# Neural-network predictions

| compound | space group | system | method | remark | result |
|---|---|---|---|---|---|
| CaMgTi2O6 | R3 | neutral O-site vacancy (VO), at the O-rich extreme | ML-r2SCAN meta-GGA | - | ΔEf 6.3 eV |
| Al0.5625Ga0.4375As0.6875Sb0.3125/InxAl1−xAs (x = 0.5) interface, coherently strained to (001)-oriented GaP0.5Sb0.5 | - | - | ML-HSE06+SOC | this method failed a lab check | ΔEv (Al0.5625Ga0.4375As0.6875Sb0.3125 relative to In0.5Al0.5As) 0.3 eV |